Estimates, from a fitted model

# ML-estimated fundamental band gap [electronvolts]; ML-estimated atomic volume [Å³]; ML-estimated highest optical mode frequency [cm-1]; ML-estimated rigidity [GPa]; ML-estimated energy of formation [eV/at.]
Ag2IrO3: 0.59, 13.04, 610, 26.6, -0.53
Dy3 F1 O4: 5.79, 14.12, 610, 69, -4.00
Cs2 F5 I1 Pb2: 3.51, 26.1, 370, 9.7, -2.35
Sn0.5Co0.5O2: 1.64, 10.66, 770, 90, -1.42
Bi$_2$Mg$_{0.96}$Cd$_{0.04}$S$_4$ (C2/m): 1.25, 24.5, 330, 20.4, -0.66
Ag1 Mg3 P1 S6: 3.08, 21.0, 560, 20.2, -1.05
P$_{0.8}$As$_{0.2}$Cl$_3$: 3.83, 28.0, 570, 4.53, -0.77
Ba$_{0.4}$Sr$_{2.6}$Fe$_2$O$_{12}$H$_{12}$: 2.90, 9.50, 3500, 25.3, -1.64
Se3 Sr1 Zr1: 1.23, 25.8, 250, 29.0, -1.84
In2 K2 Se5: 2.18, 30.1, 250, 11.2, -0.93
La1 P1 S1 Se3: 2.43, 26.6, 500, 17.1, -1.16
Bi3 Cs1 Se5 Te2 Zr1: 0.45, 31.8, 210, 16.9, -0.70
La$_{0.85}$Ce$_{0.15}$Cl$_3$: 5.09, 26.8, 250, 15.4, -2.77
Na$_{1.5}$Li$_{0.5}$OsO$_4$: 0.77, 11.58, 820, 29.4, -1.59
ZrTiS$_{2.4}$Se$_{1.6}$: 0.60, 21.7, 350, 25.0, -1.50
Ag3 Nb1 S4: 2.44, 25.1, 410, 12.0, -0.52
Ce1 S3 Ti1: 0.38, 20.4, 360, 37.3, -2.00
KAl$_{0.25}$W$_{1.75}$O$_6$ (Fd$\bar{3}$m): 3.43, 14.32, 1100, 42.5, -2.34
Cu$_{1.78}$Ag$_{0.22}$ZnSnS$_4$: 1.49, 20.3, 360, 28.4, -0.58
Hg$_{0.9}$Cd$_{0.1}$S: 1.29, 24.7, 320, 14.8, -0.30
ZnTe$_{0.9}$Pt$_{0.1}$: 1.74, 26.8, 210, 23.5, -0.57
Mg0.97Cd0.03MoNa2O5: 3.94, 13.52, 910, 32.5, -2.32
BH$_6$C$_5$BrO$_3$: 4.36, 11.36, 3500, 6.9, -0.57
SnS$_{1.45}$O$_{0.55}$: 2.17, 21.0, 610, 25.4, -0.82
Cu1 Mo1 O7 Sb2: 1.71, 13.90, 880, 29.2, -1.52
AsSrZnTaO6 (Fm-3m): 3.69, 13.36, 920, 43.8, -2.48
ordered Cs$_{0.5}$Rb$_{1.5}$S: 3.14, 38.2, 160, 7.1, -1.27
Bi1 Ce1 O1 Se2: 0.40, 23.7, 370, 28.7, -1.80
S11 Sr1 Ta2 V2: 0.70, 21.9, 470, 19.8, -1.10
P4 Pr2 S16 Sr3: 3.20, 23.9, 570, 18.2, -1.36
Pt0.25Ni0.75C2S2N2: 2.35, 17.08, 2300, 14.5, 0.15
Be3Al1.92Fe0.08Si6O18: 7.00, 11.75, 1200, 75, -3.16